A fitted model's guesses for possibly hypothetical materials (not simulated directly):

With ML-r2SCAN+rVV10 with HSE06 band edges, we obtain for the hexagonal MgMoN2(10-10)/orthorhombic CaNb2O4(100) heterojunction a VBO (film − the substrate) of 0.55 eV.
Calculations on Zr27.3Si4.4Al2O66.3 glass with ML-r2SCAN+rVV10 (remark: a learned potential made the glass) yield a Young's modulus E of 130 GPa.
Calculations on cubic calcium manganese zinc oxide Ca2MnZnO5 (space group P4332) with ML-DFT (r2SCAN) yield an enthalpy of formation of -2.50 eV per atom.
Calculations on trigonal RhMg7Al6 intermetallic (space group P3m1) with ML-DFT (r2SCAN) yield a predicted energy gap of 0.00 eV.
With ML-r2SCAN+rVV10 with HSE06 band edges, we obtain for TiN(001) on YPO4(100) (zircon structure) a φ_Bn of 2.50 eV.
With an ML model of a dielectric-dependent hybrid + SOC, we obtain for the SrHf0.75Zr0.25O3/LaInO3 interface, (001) orientation, at the in-plane lattice constant of LaInO3 (remark: this method failed a lab check) a CBO (second layer − the first layer) of -0.78 eV.
Calculations on amorphous W90C10 at 2.512 g/cm³ with ML-r2SCAN+rVV10 (remark: a learned potential made the glass) yield a Young's modulus E of 301 GPa.
With ML-DFT (r2SCAN), we obtain for monoclinic Nb6S5Se10 (space group C2/m) an enthalpy of formation of -0.95 eV per atom.
Calculations on the Y impurity in W at T = 850 K with ML-DFT (r2SCAN) yield a grain-boundary segregation free energy ΔG_seg of -1.85 eV.
With ML-DFT (r2SCAN), we obtain for Ca3Ta3Fe6B13 (space group R3) a direction-averaged coefficient of linear thermal expansion (CLTE) at 300 K of 6.8 ×10⁻⁶ K⁻¹.
Calculations on tetragonal lithium holmium lanthanum telluride Li4Ho3LaTe8 (space group P-4) with ML-r2SCAN+rVV10 yield a modulus of elasticity in shear of 22.2 GPa.
With ML-hybrid DFT (HSE06), we obtain for rhombohedral STeZn2 (space group R3m) an ε_∞ of 6.36.